Surrogate-model predictions

compound  functional  remark  work per unit area to separate the interface into two free surfaces [J m⁻²]
NaMgF₃(001)/cubic CdSe(110) junction  surrogate r2SCAN+rVV10  -  0.3
tetragonal GeO₂(100)/SrMg₂N₂(101̄1) junction  surrogate r2SCAN+rVV10  -  1
Ta₃B₂(110)/FeAl₆(100) junction  surrogate r2SCAN+rVV10  -  3.9
Fm-3m YSb(100) on P42/mnm CoF2(100)  surrogate r2SCAN+rVV10  this method failed a lab check: work of separation  1.2